Machine-learning estimates, not calculations

Calculations on body-centered cubic W(110)/MgF2(110) with ML-r2SCAN+rVV10 (remark: this method failed a lab check: work of separation) yield a work of separation of 0.69 J/m^2.